Surrogate-model predictions

Task: estimate the surrogate HSE06 result for N at an interstitial site immediately neighbouring a single Mn interstitial in silicon.
Answer: binding energy (Fermi level at mid-gap) 2.12 eV

Q: What does ML-predicted HSE06 give for an aluminum atom occupying an oxygen site next to an extra, interstitial hydrogen atom in α-Al2O3 (R-3c)?
A: The stabilization energy of the pair in Al_O(-1) + H_i(-1) → Al_O–H_i(-2) is 0.37 eV.

Q: What does estimated HSE06 give for W occupying one Hf site in the first coordination shell of P substituting for O in monoclinic HfO2?
A: The binding energy for all-neutral constituents is 2.35 eV.

Task: estimate the ML-HSE06 result for a B_C substitution paired with a Mg_Si substitution in 4H-SiC (P63mc).
Answer: pair binding energy (B_C(+1) + Mg_Si(+1) → B_C–Mg_Si(+2)) 1.53 eV